Surrogate-model predictions

With ML-estimated r2SCAN+rVV10, we obtain for Fm-3m PaN(111) on P-3m1 SrMg2Bi2(0001) (remark: this method failed a lab check: work of separation) a work of separation of 1.59 J m-2.